Machine-learning estimates for real and hypothetical materials (not simulated directly).

| Compound | Space group | Theory | Energy of the lowest non-ferromagnetic order relative to the ferromagnetic state [meV per magnetic atom] |
|---|---|---|---|
| trigonal ScTe₈V₆ | P3̄m1 | ML-r²SCAN+rVV10 | -117 |